According to ML-DFT-r2SCAN, molybdenum-cobalt glass (53 at.% Mo and 47 at.% Co) (remark: a learned potential made the glass) has a mass density (ρ) of 9.79 g/cc.